ML-r²SCAN with HSE06 band edges predicts that VSb$_{2}$ on a F-terminated diamond(111) substrate (remark: this method failed a lab check) has a Schottky barrier height for electrons of 0.9 eV.
ML-r²SCAN with HSE06 band edges predicts that BeAu on c-BN(110) (remark: this method failed a lab check) has a Schottky barrier height for electrons of 2.7 eV.
ML-r²SCAN with HSE06 band edges gives TaS$_{2}$ on a ZnO(10$\bar{1}$0) substrate (remark: this method failed a lab check) a Schottky barrier height for electrons of 0.3 eV.
ML-r²SCAN with HSE06 band edges predicts that LaB$_{6}$ on an AlSb(110) substrate (remark: this method failed a lab check) has a Schottky barrier height for electrons of 1.0 eV.
ML-r²SCAN with HSE06 band edges gives GdB$_{6}$ on an AlN(0001) substrate (remark: this method failed a lab check; 4f levels left out) a Schottky barrier height for electrons of 1.8 eV.
ML-r²SCAN with HSE06 band edges predicts that Ta$_{3}$Au on a Si(110) substrate (remark: this method failed a lab check) has a Schottky barrier height for electrons of 0.4 eV.
ML-r²SCAN with HSE06 band edges predicts that CoGa$_{3}$ on a Ge(111) substrate (remark: this method failed a lab check) has a Schottky barrier height for electrons of 0.6 eV.
ML-r²SCAN with HSE06 band edges gives PdSn on InAs(001) (remark: this method failed a lab check) a Schottky barrier height for electrons of -0.3 eV.
ML-r²SCAN with HSE06 band edges predicts that Ta2B on diamond(111) (remark: this method failed a lab check) has a Schottky barrier height for electrons of 4.1 eV.
ML-r²SCAN with HSE06 band edges predicts that RhSn on GaN(0001) (remark: this method failed a lab check) has a Schottky barrier height for electrons of 0.8 eV.
ML-r²SCAN with HSE06 band edges predicts that CaGe$_{2}$ on a SiGe(110) substrate (remark: this method failed a lab check) has a Schottky barrier height for electrons of 0.8 eV.
ML-r²SCAN with HSE06 band edges gives La$_{4}$Rh$_{3}$ on a Si(110) substrate, with Y segregated at the interface (remark: this method failed a lab check) a Schottky barrier height for electrons of 0.4 eV.
ML-r²SCAN with HSE06 band edges predicts that Ti$_{2}$N on an O-terminated diamond(111) substrate (remark: this method failed a lab check) has a Schottky barrier height for electrons of 3.3 eV.
ML-r²SCAN with HSE06 band edges predicts that RhBi on β-Ga2O3(100) (remark: this method failed a lab check) has a Schottky barrier height for electrons of 0.6 eV.
ML-r²SCAN with HSE06 band edges predicts that Y$_{2}$In on a c-BN(110) substrate (remark: this method failed a lab check) has a Schottky barrier height for electrons of 2.8 eV.
ML-r²SCAN with HSE06 band edges predicts that LaZn$_{4}$ on a diamond(100) substrate (remark: this method failed a lab check) has a Schottky barrier height for electrons of 4.4 eV.
ML-r²SCAN with HSE06 band edges predicts that Zr$_{2}$Ga on a CdTe(110) substrate (remark: this method failed a lab check) has a Schottky barrier height for electrons of -0.1 eV.
ML-r²SCAN with HSE06 band edges predicts that CrSi on a GaN(000$\bar{1}$) substrate (remark: this method failed a lab check) has a Schottky barrier height for electrons of 0.2 eV.
ML-r²SCAN with HSE06 band edges predicts that Ti$_{4}$P$_{3}$ on a F-terminated diamond(110) substrate (remark: this method failed a lab check) has a Schottky barrier height for electrons of 0.8 eV.
ML-r²SCAN with HSE06 band edges predicts that ScAu on a Ge(111) substrate (remark: this method failed a lab check) has a Schottky barrier height for electrons of 0.3 eV.
ML-r²SCAN with HSE06 band edges predicts that LaRh$_{3}$ on a 4H-SiC(0001) substrate (remark: this method failed a lab check) has a Schottky barrier height for electrons of 1.4 eV.
ML-r²SCAN with HSE06 band edges predicts that RhIn on a ZnO(0001) substrate (remark: this method failed a lab check) has a Schottky barrier height for electrons of -0.2 eV.
ML-r²SCAN with HSE06 band edges predicts that ZrPt$_{3}$ on a ZnO(10$\bar{1}$0) substrate (remark: this method failed a lab check) has a Schottky barrier height for electrons of -0.1 eV.
ML-r²SCAN with HSE06 band edges gives RhBi$_{2}$ on a GaP(100) substrate (remark: this method failed a lab check) a Schottky barrier height for electrons of 1.3 eV.